These calculated values have been blurred a little, so none is exact

| Compound | Space group | System | Method | Remark | Result |
|---|---|---|---|---|---|
| elemental silicon | - | complex of a hydrogen interstitial and a substitutional germanium dopant | approximate HSE06 | - | binding energy (positive if they attract) (Fermi level at mid-gap) 0.01 eV |
| quartz (silicon(IV) oxide) | P3221, no. 154 | complex of a silicon-site vacancy and fluorine replacing oxygen | approximate HSE06 | - | binding energy (positive if they attract) (F_O(+1) + v_Si(-1) → F_O–v_Si(0)) 4.61 eV |
| 4H-carborundum | P63mc, no. 186 | complex of titanium replacing silicon and magnesium replacing silicon | approximate HSE06 | - | binding energy (positive if they attract) (Mg_Si(0) + Ti_Si(0) → Mg_Si–Ti_Si(0)) -0.47 eV |
| gallium mononitride | - | complex of a nitrogen-site vacancy and sulfur replacing nitrogen | approximate HSE06 | - | binding energy (positive if they attract) (Fermi level at the valence band's top) -0.82 eV |
| hafnium zirconate | Pc, no. 7 | complex of a hydrogen interstitial and carbon replacing oxygen, ordered alloy | approximate HSE06 | - | binding energy (positive if they attract) (C_O(-2) + H_i(+1) → C_O–H_i(-1)) 1.66 eV |
| aluminium nitride | - | complex of a native nitrogen interstitial and a native nitrogen interstitial | approximate HSE06 | - | binding energy (positive if they attract) (N_i(-1) + N_i(-1) → N_i–N_i(-2)) 0.3 eV |
| sapphire (aluminum(III) oxide) | - | complex of silicon replacing aluminum and magnesium replacing aluminum | approximate HSE06 | - | binding energy (positive if they attract) (Fermi level at the valence band's top) 0.12 eV |
| monoclinic hafnium(IV) oxide | - | complex of nitrogen replacing oxygen and magnesium replacing hafnium | approximate HSE06 | the host may rearrange around N_O(+3) | binding energy (positive if they attract) (Mg_Hf(-2) + N_O(+3) → Mg_Hf–N_O(+1)) 2.81 eV |
| β-Ga2O3 | C2/m | vacancy of O next to interstitial H | approximate HSE06 | the atom fills the vacancy | binding energy (positive if they attract) (v_O(0) + H_i(+1) → v_O–H_i(+1)) 0.82 eV |
| zinc-blende SiGe | F-43m | B on Si's site next to B on Si's site, an ordered alloy | approximate HSE06 | B_Si–B_Si(-2) can rearrange into a lower defect; B_Si(-1) can rearrange into a lower defect | binding energy (positive if they attract) (between neutral defects) -0.47 eV |
| zinc monoxide | - | complex of a zinc-site vacancy and sodium replacing zinc | approximate HSE06 | a level of Na_Zn may be missing | binding energy (positive if they attract) (Na_Zn(-1) + v_Zn(-1) → Na_Zn–v_Zn(-2)) -0.43 eV |
| gallium monoarsenide | - | complex of beryllium replacing gallium and beryllium replacing gallium | approximate HSE06 | - | binding energy (positive if they attract) (between neutral defects) -0.09 eV |